Estimates for ideal, clean interfaces

Bi2Ru2O7(111) (Fd-3m) on top of V2AlC(0001) (P63/mmc) by estimated r²SCAN+rVV10 => work of separation W_sep 4.57 J/m^2
IrO2(100) (P42/mnm) on top of TaTe2(20-1) (C2/m) by estimated r²SCAN+rVV10 => work of separation W_sep 0.49 J/m^2
Y2C(0001) (R-3m) on top of CoSi2(111) (Fm-3m) by estimated r²SCAN+rVV10 => work of separation W_sep 3.81 J/m^2
I4/mcm AgAuF4(112) on Fd-3m Si(111) by estimated r²SCAN+rVV10 => work of separation W_sep 3.93 J/m^2